ML estimates for real and hypothetical materials.

Sc₄B₆O₁₅ (R3) was studied in ML-DFT-HSE06, where its ε∞ equals 2.9.

Within ML-DFT-r2SCAN, Sc2Ti2PtN3 (Amm2) is found to have a bulk modulus B0 of 210 GPa.

VTi₃NaSe₆O₂₁ (Fdd2) was studied in ML-r²SCAN+rVV10, where its shear modulus μ equals 34 GPa.

Within ML-DFT-r2SCAN, Au and Zr on each other's sites in ZrAu3 (P63/mmc) (charge: 0) is found to have a formation energy of a close antisite pair of 1.8 eV.